Properties predicted by machine learning for materials that may not exist:

Calculations on Au in Al at 800 K with ML-r2SCAN yield a grain boundary segregation free energy of -0.43 eV.

With ML-r2SCAN, we obtain for the Ru(Mg) alloy at 600 K a grain boundary segregation free energy of -0.58 eV.

With ML-r2SCAN, we obtain for the Al(Mn) alloy at 750 K a grain boundary segregation free energy of -0.09 eV.

Calculations on the Al(Na) alloy at 450 K with ML-r2SCAN yield a grain boundary segregation free energy of -0.84 eV.

With ML-r2SCAN, we obtain for the Ta(Y) alloy at 900 K a grain boundary segregation free energy of -0.92 eV.

With ML-r2SCAN, we obtain for the Cu(Bi) alloy at 400 K a grain boundary segregation free energy of -1.05 eV.

With ML-r2SCAN, we obtain for the Mo(Tc) alloy at 500 K a grain boundary segregation free energy of -0.40 eV.

With ML-r2SCAN, we obtain for the Al(N) alloy at 650 K a grain boundary segregation free energy of -0.34 eV.